Within ML-r2SCAN+rVV10, amorphous B0.9N0.1:H (20 at.% H, mass density 1.439 g cm⁻³) (remark: a learned potential made the glass) is found to have a formation energy E_f of 0.03 eV/atom.

Within ML-r2SCAN+rVV10, amorphous Co–Te–Se (50 at.% Co, 24 at.% Te and 26 at.% Se) (remark: a learned potential made the glass) is found to have a formation energy E_f of -0.07 eV/atom.

Within ML-r2SCAN+rVV10, amorphous Hf-Sr-O-N (cation ratio Hf:Sr = 74:26, N/(N+O) = 0.54) (remark: a learned potential made the glass) is found to have a formation energy E_f of -2.52 eV/atom.

Within ML-r2SCAN+rVV10, amorphous Ge–Si–As–Te (8 at.% Ge, 8 at.% Si, 5 at.% As and 79 at.% Te) (remark: a learned potential made the glass) is found to have a formation energy E_f of 0.08 eV/atom.

amorphous TiSiWOx (Ti:Si:W = 55:27:18) was studied in ML-r2SCAN+rVV10 (remark: a learned potential made the glass), where its formation energy E_f equals -2.94 eV/atom.

Within ML-r2SCAN+rVV10, amorphous P84Nb16 oxide (remark: a learned potential made the glass) is found to have a formation energy E_f of -2.30 eV/atom.

Within ML-r2SCAN+rVV10, amorphous Hf64Nb29Zr7 oxide (remark: a learned potential made the glass) is found to have a formation energy E_f of -3.46 eV/atom.

Within ML-r2SCAN+rVV10, amorphous Ta78Al22 oxide (remark: a learned potential made the glass) is found to have a formation energy E_f of -3.06 eV/atom.

amorphous Ga–B–H (60 at.% Ga, 31 at.% B and 9 at.% H, mass density 2.320 g cm⁻³) was studied in ML-r2SCAN+rVV10 (remark: a learned potential made the glass), where its formation energy E_f equals 0.21 eV/atom.

Within ML-r2SCAN+rVV10, amorphous Si0.494C0.506:H (11 at.% H, mass density 2.649 g cm⁻³) (remark: a learned potential made the glass) is found to have a formation energy E_f of 0.12 eV/atom.

Within ML-r²SCAN, amorphous Zr–Ni–Si–B (22 at.% Zr, 16 at.% Ni, 58 at.% Si and 4 at.% B) (remark: a learned potential made the glass) is found to have a formation energy E_f of -0.34 eV/atom.

Within ML-r2SCAN+rVV10, amorphous B-Ca-O-N (cation ratio B:Ca = 56:44, N/(N+O) = 0.19) (remark: a learned potential made the glass) is found to have a formation energy E_f of -2.61 eV/atom.

Within ML-r2SCAN+rVV10, amorphous tantalum silicon magnesium oxide (Si/(Ta+Si+Mg) = 0.08, Mg/(Ta+Si+Mg) = 0.07) (remark: a learned potential made the glass) is found to have a formation energy E_f of -3.03 eV/atom.

Within ML-r²SCAN, amorphous Ti–Fe–Pb–Si (44 at.% Ti, 31 at.% Fe, 8 at.% Pb and 17 at.% Si) (remark: a learned potential made the glass) is found to have a formation energy E_f of -0.18 eV/atom.

amorphous Zn65Sn35 oxide was studied in ML-r2SCAN+rVV10 (remark: a learned potential made the glass), where its formation energy E_f equals -1.65 eV/atom.

Within ML-r²SCAN, amorphous Ni–Ir–Hf (61 at.% Ni, 22 at.% Ir and 17 at.% Hf) (remark: a learned potential made the glass) is found to have a formation energy E_f of -0.20 eV/atom.

amorphous Ga–Ti–Si (84 at.% Ga, 6 at.% Ti and 10 at.% Si) was studied in ML-r²SCAN (remark: a learned potential made the glass), where its formation energy E_f equals 0.07 eV/atom.

Within ML-r2SCAN+rVV10, amorphous Ge–Te–S (26 at.% Ge, 55 at.% Te and 19 at.% S) (remark: a learned potential made the glass) is found to have a formation energy E_f of -0.03 eV/atom.

Within ML-r2SCAN+rVV10, amorphous WPbBaOx (W:Pb:Ba = 59:28:13) (remark: a learned potential made the glass) is found to have a formation energy E_f of -2.31 eV/atom.

Within ML-r²SCAN, amorphous Co–Fe–B (83 at.% Co, 8 at.% Fe and 9 at.% B) (remark: a learned potential made the glass) is found to have a formation energy E_f of 0.07 eV/atom.

Within ML-r2SCAN+rVV10, amorphous Hf40Ta40Ti20 oxide (remark: a learned potential made the glass) is found to have a formation energy E_f of -3.35 eV/atom.

Within ML-r2SCAN+rVV10, amorphous SiMgYOx (Si:Mg:Y = 50:35:15) (remark: a learned potential made the glass) is found to have a formation energy E_f of -3.14 eV/atom.

amorphous Ga12Te64Se24 was studied in ML-r2SCAN+rVV10 (remark: a learned potential made the glass), where its formation energy E_f equals -0.07 eV/atom.

amorphous Co–Bi–B (65 at.% Co, 10 at.% Bi and 25 at.% B) was studied in ML-r²SCAN (remark: a learned potential made the glass), where its formation energy E_f equals 0.12 eV/atom.

Within ML-r2SCAN+rVV10, amorphous Sb–Te–Se (36 at.% Sb, 34 at.% Te and 30 at.% Se) (remark: a learned potential made the glass) is found to have a formation energy E_f of -0.09 eV/atom.

Within ML-r2SCAN+rVV10, amorphous AlMgPOx (Al:Mg:P = 72:16:12) (remark: a learned potential made the glass) is found to have a formation energy E_f of -3.09 eV/atom.

Within ML-r2SCAN+rVV10, amorphous Si0.391C0.304N0.304:H (8 at.% H, mass density 2.137 g cm⁻³) (remark: a learned potential made the glass) is found to have a formation energy E_f of -0.22 eV/atom.

amorphous SnAlMgOx (Sn:Al:Mg = 59:22:19) was studied in ML-r2SCAN+rVV10 (remark: a learned potential made the glass), where its formation energy E_f equals -2.22 eV/atom.

Within ML-r2SCAN+rVV10, amorphous YAlNbOx (Y:Al:Nb = 57:25:18) (remark: a learned potential made the glass) is found to have a formation energy E_f of -3.54 eV/atom.

amorphous Hf-Si-La-O-N (cation ratio Hf:Si:La = 83:11:6, N/(N+O) = 0.25) was studied in ML-r2SCAN+rVV10 (remark: a learned potential made the glass), where its formation energy E_f equals -3.12 eV/atom.

amorphous Ge–Sb–Se–S (8 at.% Ge, 30 at.% Sb, 59 at.% Se and 3 at.% S) was studied in ML-r2SCAN+rVV10 (remark: a learned potential made the glass), where its formation energy E_f equals -0.19 eV/atom.

amorphous Zr73Hf14Si13 oxynitride with 50% N was studied in ML-r2SCAN+rVV10 (remark: a learned potential made the glass), where its formation energy E_f equals -2.55 eV/atom.